Estimated by a model fitted to DFT

| Compound | Space group | System | Theory | Remark | Transition level above valence band (+3/+1) [eV] |
|---|---|---|---|---|---|
| polar orthorhombic HfO2 | Pca21 | Si on O's site next to interstitial Na | ML-HSE06 | shallow levels aren't counted | 2.76 |